Formula & Symmetry & System & Theory & Remark & Result \\
\hline
CaRh2O4 & No. 227 & (110) surface & ML-r2SCAN+rVV10 & - & VBM depth below vacuum 4.07 eV \\
Tm5Pa3SiO13 & No. 12 & - & ML-DFT (r2SCAN) & - & E_f -3.64 eV atom⁻¹ \\
BeAgAsS3 & No. 1 & - & ML-DFT (r2SCAN) & - & incompressibility 46.3 GPa \\
FeVMoO7 & No. 2 & - & ML-hybrid DFT (HSE06) & - & high-frequency relative permittivity 3.96 \\
Ba3YIrO6 & P21 & at 300 K & ML-DFT (r2SCAN) & - & lattice thermal conductivity κ_pure of isotopically pure material 3.4 W/(m·K) \\
CaNi(SO4)2 & No. 148 & (10-14) surface, from the bulk band edges & ML-hybrid DFT (HSE06) & - & VBM depth below vacuum 8.94 eV \\
AlSiAs3 & No. 62 & S_As center, defect formation energy minimized over growth conditions & ML-r2SCAN with HSE06 band edges & further charges may be stable & energy of defect formation with the Fermi level at the gap centre 1.03 eV \\
cubic LuMg(100)/tetragonal Pb2ZrTiO6(110) [perovskite (100)] contact & - & - & ML-r2SCAN+rVV10 with HSE06 band edges & this method failed a lab check & Schottky barrier Φn 0.28 eV \\